## KCON4H (C2/m), (001) surface, from the bulk band edges
ML-HSE06 results
ionization potential (IP): 6.14 eV